ML-r²SCAN gives Ir3Y on amorphous Al2O3 with 4.5 O/nm² between them (remark: a learned potential made the glass) a work of adhesion Wad for rigid separation of 2.8 J m⁻².
ML-r²SCAN predicts that a CdMg/a-HfSiO4 gate stack (remark: a learned potential made the glass) has a work of adhesion Wad for rigid separation of 1.1 J m⁻².